# Surrogate-model predictions for known or invented materials (not calculations)

- germanium–Zn₀.₇₅Mg₀.₂₅S₀.₇₅Te₀.₂₅ heterointerface, strained to Ge (001): ML-HSE06 + SOC (remark: this method failed a lab check) hole barrier from the first layer into the second 1.44 eV
- 1L-MoS₂ supported on platinum(110): ML-r2SCAN+rVV10 unrelaxed work of separation 1.75 J/m²
- B4 C3 La3 Ni4 (Pmma, no. 51), interchange of one B atom and one Ni atom, charge: 0: ML-r2SCAN meta-GGA energy to exchange two nearby atoms 2.11 eV
- nickel hafnium oxide (NiHf₃O₈) (P1, no. 1), temperature: 300: ML-r2SCAN meta-GGA mean lattice thermal conductivity with one isotope of each element at 300 K by the Boltzmann equation in r2SCAN 8.3 W/(m K)
- lithium aluminum strontium fluoride (LiAlSr₂F₈) (Cmmm, no. 65): ML-r2SCAN+U hole mass 8.6 m_e
- hafnium zirconium titanium nitride (Hf₂Zr₃TiN₆) (C2/m, no. 12): ML-DFT (PBEsol) estimated band gap 0.00 eV
- Cu1 O1 Sb1 Se2 Sr1 (P2₁/m, no. 11), Mg_Cu center, at the defect's most favorable μ limit: ML-r2SCAN with HSE06 band edges (remark: further charges may be stable) formation energy with Fermi level in mid gap 1.88 eV
- Ca5Si2As (I4/mcm): ML-r2SCAN meta-GGA shear modulus 35.0 GPa
- CaAu4Al8 (I4/mmm), (100) surface: ML-RPBE adsorption energy of S by RPBE -1.79 eV
- ZnO-La₂O₃-WO₃ glass (molar ratio 75.6:16.3:8.1): ML-r2SCAN+rVV10 (remark: a learned potential made the glass) formation energy -2.31 eV/atom
- Co-Pt compound Co₃Pt (Fm3̄m, no. 225), V_Pt[0] center, in the platinum-rich limit: ML-r2SCAN meta-GGA formation energy 2.26 eV
- cesium mercury tin sulfide (Cs₂HgSnS₄) (C2/m, no. 12), temperature: 300: ML-r2SCAN meta-GGA mean lattice thermal conductivity with one isotope of each element at 300 K by the Boltzmann equation in r2SCAN 0.43 W/(m K)
- C4 Ca1 Ga3 Lu2 Mo4 (P1, no. 1): ML-r2SCAN meta-GGA estimated band gap 0.00 eV
- 1L-GeS supported on palladium ditelluride: ML-r2SCAN+rVV10 with HSE06 band edges (remark: this method failed a lab check) electron barrier 1.44 eV
- VFeRuGe (I-4m2), (001) surface: ML-r2SCAN meta-GGA work function 4.31 eV
- barium gallium oxide (BaGa₄O₇) (Pmn2₁, no. 31), Zn_Ga center: ML-r2SCAN with HSE06 band edges (remark: further charges may be stable) transition level above valence band (+1/0) 0.76 eV